Approximate values from a learned model for real and hypothetical materials (not first-principles results)

| crystal | space group | theory | result |
|---|---|---|---|
| C14H10Cl2Cu2P4 | P2_1/c | ML-r2SCAN+rVV10 | hydrostatic bulk modulus 16 GPa |
| Zr2Y3BaI7Br2 | P-1 | ML-r2SCAN+rVV10 | density 5.1 g/cm³ |